Learned estimates of DFT results for known or invented materials.

Crystal & Symmetry & System & Method & Remark & Formation energy (charge +1, Fermi level at VBM) [eV] \\
\hline
tetragonal As4 Ge1 Si1 Zn2 & I-4 & vacant Si site (VSi), in the growth that favours it most & ML-r2SCAN with HSE06 band edges & further charges may be stable & 1.7 \\